Approximate values: calculated results with some random noise added.

Here the relative energy E_rel at the aluminum site in the 1st atomic plane of AlAs (main interface site taken as zero) for Ge in place of Al or Ga at the interface of AlAs on GaAs(001) (1.56×10¹⁴ per cm²) is given by approximate hybrid DFT (HSE06) as 0.01 eV.
Based on approximate hybrid DFT (HSE06), the migration barrier for 3D diffusion for Br migration by the interstitial mechanism in In2O3 (Ia-3, bixbyite, charge -1) (remark: In r2SCAN a form with the displaced host atom further from the guest, or the host further rearranged, lies up to 0.3 eV below the lowest compact form) is estimated at about 1.6 eV.
For a system consisting of Re on W's site next to a vacancy of S in 2H-WS2 (P63/mmc), the approximate DFT (r2SCAN) lowest energy found relative to the nearest-neighbour configuration for defects 4.6 Å apart in charge state +1 is about 0.1 eV.
This section concerns Sb for Ge in plane 4 (site 4, with 1 Ge and 3 Si as neighbours) at a contact of amorphous Ti0.50(Si,Ge)0.50 on Si0.5Ge0.5, sample 9, whose segregation energy E_seg from the bulk in approximate r2SCAN (VASP, relaxed, spin orbit: False) is -0.17 eV.
In approximate hybrid DFT (HSE06), the metastable Ec − ε(+/0) associated with the S_O–Al_Hf complex in baddeleyite-type HfO2 (remark: a level of Al_Hf–S_O may be missing) is about 2.5 eV.
We consider Cl as an interstitial at the interface of Ge on Si(110) (1.59×10¹⁴ per cm²) (remark: another sort of site lies lower), for which the approximate hybrid DFT (HSE06) E_seg (from bulk Si) is about -0.17 eV.
Using approximate r2SCAN+rVV10 with HSE06 band edges, we find that the Schottky barrier height for electrons for C2/m NbSb2(10-1) on P63/mmc Zr2N2S(0001) (remark: this method failed a lab check: a barrier's change between two metals on one substrate) is 0.54 eV.
The approximate r2SCAN+rVV10 with HSE06 band edges value of the ΔEv (TeO2 relative to antimonene) for antimonene on TeO2 (remark: this method failed a lab check: barrier for holes) is about -1.92 eV.
For the La_Hf–F_O complex in HfZrO4 (Pc, ordered alloy), we find the approximate PBE0 complex binding energy (F_O• + La_Hf× -> (F_O–La_Hf)•, energy cost of separating the pair) to be about 0.4 eV.
For the In0.25Ga0.75N/GaN(0001) heterostructure with an interfacial N atom replaced by As (2.85×10¹⁴ atoms/cm²), the bulk-to-interface segregation energy ΔE_seg (In0.25Ga0.75N bulk reference) expected from approximate hybrid DFT (HSE06) is -0.14 eV.
When the H_i–Li_Zn complex in InGaZnO4 (P2/m, ordered alloy) is treated with approximate hybrid DFT (HSE06), the complex binding energy (neutral pair from neutral constituents, energy cost of separating the pair) is about 3.72 eV.
For the ε(-/2-) − Ev of the Be_B–Be_B complex in zinc-blende BAs, approximate hybrid DFT (HSE06) yields about -0.1 eV.
When Hf3Pt on amorphous HfO2 (remark: a learned potential made the glass) is treated with approximate DFT (r2SCAN), the work per unit area to separate the interface without relaxation is about 3.51 J/m2.
